Surrogate-model predictions for materials that may not exist:

Calculations on ZnO (101̄0) contacted by Sc₃RuC₄ with ML-r²SCAN with HSE06 band edges (remark: this method failed a lab check) yield an electron barrier of -0.25 eV.
With ML-r²SCAN with HSE06 band edges, we obtain for SiGe (001) contacted by CaBi₂ (remark: this method failed a lab check) an electron barrier of 0.50 eV.
With ML-r²SCAN with HSE06 band edges, we obtain for c-BN (001) contacted by NbCo₂ (remark: this method failed a lab check) an electron barrier of 3.51 eV.
Calculations on ZnTe (001) contacted by OsB₂ with ML-r²SCAN with HSE06 band edges (remark: this method failed a lab check) yield an electron barrier of 1.16 eV.
With ML-r²SCAN with HSE06 band edges, we obtain for c-BN (001) contacted by Nb (remark: this method failed a lab check) an electron barrier of 3.22 eV.
With ML-r²SCAN with HSE06 band edges, we obtain for AlGaN₂ (0001̄) contacted by Ti₄P₃ (remark: this method failed a lab check) an electron barrier of 1.67 eV.
With ML-r²SCAN with HSE06 band edges, we obtain for SiGe (001) contacted by CaGe (remark: this method failed a lab check) an electron barrier of 0.63 eV.
Calculations on HfNi2Ga on GaN(000-1) with ML-r²SCAN with HSE06 band edges (remark: this method failed a lab check) yield an electron barrier of 1.13 eV.
With ML-r²SCAN with HSE06 band edges, we obtain for TaPd2 on Si(111), with segregated Sr (remark: this method failed a lab check) an electron barrier of 0.50 eV.
With ML-r²SCAN with HSE06 band edges, we obtain for H-terminated diamond (001) contacted by La₃In (remark: this method failed a lab check) an electron barrier of 3.68 eV.
Calculations on GaP (110) contacted by CaSi with ML-r²SCAN with HSE06 band edges (remark: this method failed a lab check) yield an electron barrier of 1.09 eV.
With ML-r²SCAN with HSE06 band edges, we obtain for BAs (001) contacted by Cu₂As (remark: this method failed a lab check) an electron barrier of 1.32 eV.
Calculations on F-terminated diamond (111) contacted by Ta₂Ni with ML-r²SCAN with HSE06 band edges (remark: this method failed a lab check) yield an electron barrier of 0.62 eV.
Calculations on AlP (001) contacted by ScAu with ML-r²SCAN with HSE06 band edges (remark: this method failed a lab check) yield an electron barrier of 0.30 eV.
With ML-r²SCAN with HSE06 band edges, we obtain for SiGe (110) contacted by EuSi₂ (remark: this method failed a lab check) an electron barrier of 0.81 eV.
With ML-r²SCAN with HSE06 band edges, we obtain for diamond (001) contacted by YZn₁₂ (remark: this method failed a lab check) an electron barrier of 4.58 eV.
Calculations on AlAs (001) contacted by GdB₆ with ML-r²SCAN with HSE06 band edges (remark: this method failed a lab check; 4f levels left out) yield an electron barrier of 0.67 eV.
With ML-r²SCAN with HSE06 band edges, we obtain for ZnO (101̄0) contacted by LaNi₃ (remark: this method failed a lab check) an electron barrier of -0.34 eV.
Calculations on InP (001) contacted by YGa₂ with ML-r²SCAN with HSE06 band edges (remark: this method failed a lab check) yield an electron barrier of 0.15 eV.
With ML-r²SCAN with HSE06 band edges, we obtain for InAs (001) contacted by VSb₂ (remark: this method failed a lab check) an electron barrier of -0.33 eV.
Calculations on Si (001) contacted by YIr₂, with interfacial Er with ML-r²SCAN with HSE06 band edges (remark: this method failed a lab check; 4f levels left out) yield an electron barrier of 0.43 eV.
Calculations on BeTe (001) contacted by LaC₂ with ML-r²SCAN with HSE06 band edges (remark: this method failed a lab check) yield an electron barrier of 1.18 eV.
Calculations on ZrRuSi on InGaAs2(001) with ML-r²SCAN with HSE06 band edges (remark: this method failed a lab check) yield an electron barrier of -0.10 eV.
Calculations on c-BN (001) contacted by C₄₉-TiSi₂ with ML-r²SCAN with HSE06 band edges (remark: this method failed a lab check) yield an electron barrier of 3.12 eV.